Output of a DFT surrogate for materials that may not exist (not calculations):

TmTaO4 (I41md) by ML-r2SCAN shifted to the HSE06 gap -> refractive index at 589 nm for light polarized along c 2.11
Sr2ScInO5 (Cmc21) by ML-r2SCAN shifted to the HSE06 gap -> refractive index at 589 nm for light polarized along c 1.96
tin(II) metaphosphate (R3) by ML-r2SCAN+rVV10 shifted to the HSE06 gap -> refractive index at 589 nm for light polarized along c 1.73
AsCa2PZn (P2_1) by ML-r2SCAN+rVV10 shifted to the HSE06 gap -> refractive index at 589 nm for light polarized along c 3.43
Be2Co2GaInSe8 (P-1) by ML-r2SCAN shifted to the HSE06 gap -> refractive index at 589 nm for light polarized along c 3.62
potassium silver indium fluoride KAg2In3F12 (R-3m) by ML-r2SCAN shifted to the HSE06 gap -> refractive index at 589 nm for light polarized along c 1.51
neodymium aluminate (P-31m) by ML-r2SCAN shifted to the HSE06 gap -> refractive index at 589 nm for light polarized along c 2.01
SrZnH4 (I41/amd) by ML-r2SCAN shifted to the HSE06 gap -> refractive index at 589 nm for light polarized along c 2.01
SrScGaS4 (C2) by ML-r2SCAN shifted to the HSE06 gap -> refractive index at 589 nm for light polarized along c 2.45
francium cesium europium chloride Fr2CsEuCl6 (R-3m) by ML-r2SCAN+rVV10 shifted to the HSE06 gap -> refractive index at 589 nm for light polarized along c 1.62
lithium hafnium oxide Li4Hf3O8 (R-3m) by ML-r2SCAN shifted to the HSE06 gap -> refractive index at 589 nm for light polarized along c 1.84
Pd2AuCl11 (Ibam) by ML-r2SCAN+rVV10 shifted to the HSE06 gap -> refractive index at 589 nm for light polarized along c 2.86
BaLa2O6Ru (R-3c) by ML-r2SCAN shifted to the HSE06 gap -> refractive index at 589 nm for light polarized along c 2.29
Ca2Cr3CsF12O (I4/mmm) by ML-r2SCAN+U shifted to the HSE06 gap -> refractive index at 589 nm for light polarized along c 1.58
Al2O5Si (Cmcm) by ML-r2SCAN shifted to the HSE06 gap -> refractive index at 589 nm for light polarized along c 1.68
AsCl2Rb5S4 (Amm2) by ML-r2SCAN+rVV10 shifted to the HSE06 gap -> refractive index at 589 nm for light polarized along c 1.78
rubidium sodium manganese fluoride RbNaMnF6 (P312) by ML-r2SCAN shifted to the HSE06 gap -> refractive index at 589 nm for light polarized along c 1.47
CaSr(CO3)2 (R-3) by ML-r2SCAN shifted to the HSE06 gap -> refractive index at 589 nm for light polarized along c 1.53
Mg3VFe2O3F2 (P-1) by ML-r2SCAN+U shifted to the HSE06 gap -> refractive index at 589 nm for light polarized along c 2.29
Cs2KSc3F12 (R-3m) by ML-r2SCAN shifted to the HSE06 gap -> refractive index at 589 nm for light polarized along c 1.45
OS (Fddd) by ML-r2SCAN+rVV10 shifted to the HSE06 gap -> refractive index at 589 nm for light polarized along c 1.91
cesium silver osmium chloride CsAgOsCl6 (P31m) by ML-r2SCAN+rVV10 shifted to the HSE06 gap -> refractive index at 589 nm for light polarized along c 2.00
CsSrAs (P63/mmc) by ML-r2SCAN+rVV10 shifted to the HSE06 gap -> refractive index at 589 nm for light polarized along c 3.13
potassium bismuth fluoride K4BiF (Cmcm) by ML-r2SCAN shifted to the HSE06 gap+SOC -> refractive index at 589 nm for light polarized along c 2.73